Machine-learning estimates, not calculations

When Hf_i migration in tungsten(IV) selenide (WSe2) (#194) (bulk 2H, charge state +2) is calculated with ML-r²SCAN, the migration barrier is 1.74 eV.

When iodine substituting for nitrogen neighboring titanium substituting for gallium in wurtzite gallium mononitride is calculated with ML-estimated HSE, the pairing energy for EF at the VBM (energy cost of separating the pair) is -0.71 eV.

When boron substituting for zirconium neighboring cadmium substituting for zirconium in monoclinic zirconium oxide is calculated with surrogate HSE, the pairing energy for EF at midgap (energy cost of separating the pair) is 0.14 eV.

We ran surrogate HSE on S on O's site next to a vacancy of Be in wurtzite BeO (P63mc) (remark: shallow levels aren't counted) and found that its (−/2−) charge transition level above the VBM is 3.91 eV.